ML-r²SCAN+rVV10 gives a-CaO–GeO<sub>2</sub>–Al<sub>2</sub>O<sub>3</sub> (89.7 mol% CaO, 7.2 mol% GeO<sub>2</sub>, 3.1 mol% Al<sub>2</sub>O<sub>3</sub>) (remark: a learned potential made the glass) a formation energy of -2.97 eV atom⁻¹.

ML-r²SCAN+rVV10 predicts that the AlN(10−10)–Au(001) interface (remark: this method failed a lab check) has an ideal work of separation of 1.90 J m-2.

ML-r²SCAN+rVV10 gives RuO<sub>2</sub>(110) [P4<sub>2</sub>/mnm] with an In(110) [I4/mmm] overlayer, fit 2 (remark: this method failed a lab check) an ideal work of separation of 1.90 J m-2.

ML-r²SCAN gives the (116) surface plane of ScNiOs<sub>4</sub> intermetallic (space group P4/mmm) a γ<sub>surf</sub> of 2.43 J m-2.

ML-r²SCAN gives NdMg<sub>4</sub>Zn<sub>2</sub>Cu<sub>5</sub> intermetallic (space group P4/mmm) an ω<sub>p</sub> of 5.54 eV.

ML-r²SCAN with HSE06 band edges predicts that AlGaAs<sub>2</sub>(110) with a TiH<sub>2</sub> overlayer (remark: this method failed a lab check) has an n-SBH of 0.67 eV.

ML-GGA-PBEsol predicts that the (112) surface plane of Hf<sub>7</sub>Nb<sub>2</sub>N<sub>9</sub> (hafnium niobium nitride) (space group I4mm) has a γ<sub>surf</sub> of 2.15 J m-2.

ML-r²SCAN+U gives the Ce<sub>2</sub>Mn(AsO<sub>4</sub>)<sub>2</sub>(001) surface (space group P-1) a γ<sub>surf</sub> of 0.61 J m-2.

ML-r²SCAN gives the amorphous Al<sub>2</sub>O<sub>3</sub>–BeY interface (remark: a learned potential made the glass; this method failed a lab check) an effective work function of 3.39 eV.

ML-r²SCAN predicts that the (110) surface plane of LaIrC<sub>2</sub> (lanthanum iridium carbide) (space group P4<sub>1</sub>) has a vacuum work function of 2.99 eV.

ML-r²SCAN gives Li<sub>2</sub>ZnSnS<sub>4</sub> (lithium zinc tin sulfide) (space group Pmn2<sub>1</sub>) (at T = 300 K) a phonon thermal conductivity of the isotopically pure crystal of 9.2 W/mK.

ML-r²SCAN gives Li<sub>5</sub>Tm<sub>4</sub>Si<sub>4</sub>O<sub>16</sub>F (space group P321) a static dielectric constant ε<sub>0</sub> of 10.2.

ML-r²SCAN+rVV10 gives Ca<sub>2</sub>Si(011) [Pnma] with a Ti<sub>2</sub>C(100) [Fd-3m] overlayer, fit 3 (remark: this method failed a lab check) an ideal work of separation of 1.67 J m-2.

ML-r²SCAN+rVV10 predicts that Y<sub>6</sub>Ga<sub>4</sub>GeBi<sub>5</sub>Te<sub>9</sub>Se (space group Fm-3m) has a predicted bandgap of 0.00 eV.

ML-r²SCAN+rVV10 predicts that the SrO(110)–Re(0001) interface (remark: this method failed a lab check) has an ideal work of separation of 1.50 J m-2.

ML-r²SCAN predicts that Zn3Au on amorphous SiO2 (remark: a learned potential made the glass; this method failed a lab check) has an effective work function of 4.12 eV.